However they are worded, all statements below give machine-learned estimates of the named method's results, not calculations or measurements. Some random noise has been added.

For the overall binding energy for the dopant-decorated vacancy B2MgV in silicon (remark: all defects neutral), the ML-HSE06 value is 3.2 eV.
The ML-HSE06 functional places the neutral complex binding energy for substitutional Be on the Ge site directly beside vanadium occupying one Ge site in germanium at 0.5 eV.
Result for the nearest-neighbour configuration of substitutional Au on the Si site and interstitial Cu in silicon, ML-HSE06 level, pairing energy (isolated neutral defects minus neutral pair, positive if bound): about 1.60 eV.
In the case of SiGe, ordered as zinc blende (the real alloy is random) with Zn at an interstitial site sitting right next to the Na interstitial, the pairing energy (isolated neutral defects minus neutral pair, positive if bound) from ML-HSE06 is 0.90 eV.
The short answer is that the ML-HSE06 defect binding energy (pair and separate parts all uncharged, positive means bound) for Ge (Fd-3m) containing Cu at a site normally held by Ge and substitutional H on the Ge site as nearest neighbours is 1.3 eV.
The ML-HSE06 data give the association energy (energy released on pairing, with all species neutral) for substitutional vanadium on the Ge site with P on a host lattice site as its nearest neighbour in Ge as 1.08 eV.
The trap binding energy (last interstitial only, all species neutral, positive if trapped) for an extra Zr atom between lattice sites added to a complex of one vacancy and four Sb on adjoining lattice sites in silicon, according to ML-HSE06, is about 1.24 eV.
In this work, the binding energy for the first-neighbour pair formed by the Au interstitial and the O-on-Si substitution in SiGe, ordered as zinc blende (the real alloy is random) (remark: all defects neutral) at the ML-HSE06 level is 2.4 eV.
ML-HSE06 | interstitial Ta trapped by the vacancy-centred TeV cluster in Ge | incremental binding energy (separate cluster and interstitial minus the combined complex, all neutral) | about 2.8 eV
What does ML-HSE06 give for the association energy (energy released on pairing, with all species neutral) of SiGe, ordered as zinc blende (the real alloy is random) containing a single Se atom replacing Si and substitutional W on the Si site as nearest neighbours? 1.4 eV.
For one Sc atom in an interstitial position directly beside the Bi_Si substitutional defect in SiGe, ordered as zinc blende (the real alloy is random) (remark: all defects neutral), the ML-HSE06 defect-pair binding energy is about 0.1 eV.
For the nearest-neighbour configuration of the Mn_i defect and a substitutional Cu atom in germanium (remark: all defects neutral), ML-HSE06 gives the binding energy as 2.0 eV.
Q: What is the ML-HSE06 incremental interstitial binding energy for one vanadium atom in an interstitial position added to a complex of one vacancy and four As on adjoining lattice sites in Ge (Fd-3m) (remark: all defects neutral)? A: 2.2 eV.
If you need the defect-defect binding energy for germanium containing interstitial Ta and substitutional Ta on the Ge site as nearest neighbours (remark: all defects neutral), ML-HSE06 gives 2.0 eV.
ML-HSE06 predicts the attachment energy (one extra neutral interstitial joining a neutral cluster, positive if bound) for a vacancy decorated with four Mg on adjacent substitutional sites in Si with the Cu_i defect attached to be 2.73 eV.
For a single Ge vacancy immediately neighbouring the W_Si substitutional defect in SiGe (remark: all defects neutral), the pair binding energy expected from ML-HSE06 is 2.15 eV.
What does ML-HSE06 give for the total binding energy of a vacancy whose nearest neighbours include three C and one Al in Ge (Fd-3m) (remark: all defects neutral)? about 0.5 eV.
ML-HSE06 | the defect in Si (Fd-3m) made by adding interstitial Al to a single Mg3V defect | sequential binding energy (energy with which the preformed neutral cluster holds one further neutral interstitial) | 3.42 eV
